Machine-learning estimates, not calculations

formula & theory & work of separation [J/m²] \\
\hline
trigonal GeO2(10-10) with an orthorhombic PbO(100) overlayer & surrogate r2SCAN+rVV10 & 0.97 \\